Y₄NiN₃ (Cmcm), (1 5 0) slab
functional: ML-RPBE
ΔE_OOH* (RPBE): 1.7 eV

Ta₅Ge₃B (P6₃/mcm), (101̄2) slab
functional: an ML model of the study of adsorption in HSE06+D4 (starting from r2SCAN's structures)
E_ads of OH (HSE06+D4): -2.0 eV

Sr₂Ca₂GaAsRh₆ (I4/m), (1 0 0) slab
functional: ML-r²SCAN
oxygen adsorption energy calculated with the r²SCAN functional: -1.3 eV

Zr₉Si₃Sn₂Ge₄ (P4mm), (1 0 1) slab
functional: ML-r²SCAN
hydrogen adsorption energy calculated with the r²SCAN functional: -0.9 eV

Mn2FeO4 (C2/m), (20-1) surface
functional: ML-RPBE
DFT (RPBE) adsorption energy for O*: 1.7 eV

YIn₂Ge₂ (I4/mmm), (1 0 3) slab
functional: an ML model of the study of adsorption in HSE06+D4 (starting from r2SCAN+rVV10's structures)
energy change on oxygen adsorption using the HSE06 hybrid functional with Grimme's D4 dispersion: -0.6 eV

Al9As8N (P1), (01-3) surface
functional: ML-RPBE
DFT (RPBE) adsorption energy for H*: 0.0 eV

YMn2Si3 (Cmcm), (100) surface
functional: an ML model of the study of adsorption in HSE06 (starting from r2SCAN's structures)
Ead of Cl using HSE06: -2.2 eV

LaCu₅Ga₇ (Imm2), (0 1 3) slab
functional: an ML model of the study of adsorption in HSE06 (starting from r2SCAN's structures)
Ead of S using HSE06: -1.7 eV

FAg₄Zn (F4̄3m), (1 1 0) slab
functional: ML-r²SCAN
hydrogen adsorption energy calculated with the r²SCAN functional: -0.2 eV

TaCuGe (Pnma), (0 1 0) slab
functional: an ML model of the study of adsorption in HSE06 (starting from r2SCAN's structures)
E_ads of CO (HSE06): -1.9 eV

Tl₂HfSi₂O₇ (P2₁/m), (1 0 1̄) slab
functional: ML-r²SCAN
r2SCAN Ead(COOH): 0.2 eV